Compound & Space group & Case & Functional & E$_{form}$ [eV] \\
\hline
rhombohedral Sr$_2$AsCl & R$\bar{3}$m & neutral V$_{\mathrm{Cl}}$ center, Cl-rich regime & ML-r²SCAN & 4.73 \\
orthorhombic Sc$_2$VO$_5$ & Cmc2$_1$ & neutral Vac$_{\mathrm{O}}$ center, O-rich regime & ML-r²SCAN & 4.96 \\
tetragonal Hf$_2$Ga$_3$ & P4/nmm & neutral V$_{\mathrm{Ga}}$ center, Ga-rich regime & ML-r²SCAN & 1.69 \\
Ca3In4Si4N3 & I4/mmm & neutral N vacancy, N-rich & ML-r²SCAN & 2.29 \\
YMn6AgO14 & P2/m & neutral Mn vacancy, Mn-rich & ML-r2SCAN+U & 7.42 \\
tetragonal Hf$_3$Si$_2$ & P4/mbm & neutral V$_{\mathrm{Hf}}$ center, Hf-rich regime & ML-r²SCAN & 3.69 \\
hexagonal YRhSb & P$\bar{6}$2m & neutral V$_{\mathrm{Sb}}$ center, Sb-rich regime & ML-r²SCAN & 2.79 \\
tetragonal Yb$_2$Mg$_3$Os & P4/mmm & neutral V$_{\mathrm{Yb}}$ center, Yb-rich regime & ML-r²SCAN & 2.04 \\
trigonal HfTl$_4$Sn$_5$Se$_{10}$ & P$\bar{3}$m1 & neutral V$_{\mathrm{Se}}$ center, Se-rich regime & ML-r2SCAN+rVV10 & 2.36 \\
tetragonal LaPd$_4$Al$_2$ & I4/mmm & neutral V$_{\mathrm{Pd}}$ center, Pd-rich regime & ML-r²SCAN & 1.54 \\
trigonal YCrMoO$_6$ & P$\bar{3}$1c & neutral V$_{\mathrm{Mo}}$ center, Mo-rich regime & ML-r2SCAN+U & 10.45 \\
tetragonal ZrTa & P4/nmm & neutral V$_{\mathrm{Zr}}$ center, Zr-rich regime & ML-r²SCAN & 2.60 \\
Zr2CuB2 & Cmmm & neutral B vacancy, B-rich & ML-r²SCAN & 2.58 \\
orthorhombic Ti$_4$NbAl & Cmmm & neutral V$_{\mathrm{Al}}$ center, Al-rich regime & ML-r²SCAN & 3.19 \\
Ca3V2O8 & R-3c & neutral O vacancy, O-rich & ML-r²SCAN & 5.27 \\
orthorhombic BaCaSn & Pnma & neutral V$_{\mathrm{Ca}}$ center, Ca-rich regime & ML-r²SCAN & 2.38 \\